Au3In3Ni2Y4 in P-42m | ML-r2SCAN meta-GGA | spectral reflectance R(λ) at 450 nm: 48.9 %